Estimated by a model fitted to DFT

Within estimated HSE06, a vacant calcium site beside a phosphorus atom occupying a calcium site in fluorite CaF2 (remark: shallow levels aren't counted) is found to have a ε(-1/-3) above the valence band maximum of 7.01 eV.